Machine-learning estimates, not calculations

Within ML-estimated r2SCAN+rVV10, P63/mmc Ta2AlC(0001) on Pm-3m SmRh(111) is found to have an ideal work of separation (W_sep) of 4.11 J/m^2.
hexagonal V2AlC (0001) grown on WC-type ZrTe (10-10) was studied in ML-estimated r2SCAN+rVV10, where its ideal work of separation (W_sep) equals 2.27 J/m^2.